# A fitted model's guesses for real and hypothetical materials (not calculations)

crystal; symmetry; system; functional; remark; charge-state transition level (+/0) referenced to the VBM [eV]
Cs3La2AuS4; P21/m; Cs on La's site; ML-r2SCAN+rVV10 with HSE06 band edges; further charges may be stable; 0.2
In2W14Se21S10; No. 160; selenium self-interstitial (Se_i); ML-r2SCAN with HSE06 band edges; further charges may be stable; 0.2
ordered In0.5Ga0.5N; No. 156; indium-site tin (Sn_In); ML-r2SCAN with HSE06 band edges; further charges may be stable; 1.4
KNaLaNbO5; No. 129; sodium-site manganese (Mn_Na); ML-r2SCAN with HSE06 band edges; further charges may be stable; 4.2
Mg3BeS4; No. 121; beryllium self-interstitial (Be_i); ML-r2SCAN with HSE06 band edges; further charges may be stable; 3.7
Cd4O3(OH)2; No. 164; hydrogen-site tungsten (W_H); ML-hybrid DFT (HSE06); further charges may be stable; 2.0
C2H5CuO4P; No. 14; oxygen self-interstitial (O_i); ML-hybrid DFT (HSE06); further charges may be stable; 0.7
AuOF; R-3; N on O's site; ML-r2SCAN with HSE06 band edges; further charges may be stable; 0.3
bodieite (Bi2(SO4)(TeO3)2); -; oxygen-site fluorine (F_O); ML-hybrid DFT (HSE06); further charges may be stable; 3.3
Cd2Ga6S11; No. 5; sulfur self-interstitial (S_i); ML-hybrid DFT (HSE06); further charges may be stable; 0.8
SrS (strontium sulphide); No. 225; strontium-site ruthenium (Ru_Sr); ML-r2SCAN+rVV10 with HSE06 band edges; further charges may be stable; 1.2
Na3OI; No. 194; iodine self-interstitial (I_i); ML-r2SCAN with HSE06 band edges; further charges may be stable; 1.3
Cd4TeSe3; R3m; Sm on Cd's site; ML-hybrid DFT (HSE06); "further charges may be stable; 4f levels left out"; 0.9
SrNiF6; No. 166; strontium-site terbium (Tb_Sr); ML-hybrid DFT (HSE06); "further charges may be stable; 4f levels left out"; 2.1
ScMgAlSe4; Imma; Zn on Sc's site; ML-hybrid DFT (HSE06); further charges may be stable; 0.2
NaCaP; P6mm; P on Ca's site; ML-hybrid DFT (HSE06); further charges may be stable; 1.0
CaF2; Pn-3m; Se on F's site; ML-r2SCAN with HSE06 band edges; further charges may be stable; 3.7
CsInSb3As; Pnma; Cs on As's site; ML-hybrid DFT (HSE06); further charges may be stable; 0.2
ordered Cd0.2Mg0.8O; No. 119; magnesium self-interstitial (Mg_i); ML-r2SCAN with HSE06 band edges; further charges may be stable; 3.4
Ba5Ta4O15; No. 164; tantalum-site copper (Cu_Ta); ML-r2SCAN with HSE06 band edges; further charges may be stable; 0.9
Cu2MoS4; C2; F on S's site; ML-r2SCAN+rVV10 with HSE06 band edges; further charges may be stable; 1.0
Ag2InGaO4; No. 164; oxygen-site fluorine (F_O); ML-hybrid DFT (HSE06); further charges may be stable; 1.7
MgMnScO4; No. 8; magnesium-site silicon (Si_Mg); ML-hybrid DFT (HSE06); further charges may be stable; 2.5
ordered Ge0.75Si0.25O2; No. 12; germanium vacancy defect (Vac_Ge); ML-r2SCAN with HSE06 band edges; further charges may be stable; 1.1